Predictions of a model fitted to DFT for materials that may not exist (not calculations)

ML-r2SCAN+rVV10 run on triclinic WS₈Cl₆ (P-1) finished: estimated VBM–CBM gap = 0.76 eV
ML-r2SCAN+rVV10 run on monoclinic Te₁₀H₆O₄ (P2₁/c) finished: estimated VBM–CBM gap = 0.36 eV
ML-r2SCAN+rVV10 run on monoclinic LaCsGeO₄ (P2₁) finished: estimated VBM–CBM gap = 4.61 eV
ML-r2SCAN run on rhombohedral Zn₃MnZr₂ (R-3m) finished: estimated VBM–CBM gap = 0.00 eV
ML-r2SCAN run on monoclinic TiInYBaO₆ (P2) finished: estimated VBM–CBM gap = 3.66 eV
ML-r2SCAN run on Ca3FeSe4 (Cm) finished: estimated VBM–CBM gap = 0.96 eV
ML-r2SCAN+rVV10 run on K2Ti2GeS6O3 (P-1) finished: estimated VBM–CBM gap = 1.49 eV
ML-r2SCAN run on monoclinic Cu₂Pd₆V (C2/m) finished: estimated VBM–CBM gap = 0.00 eV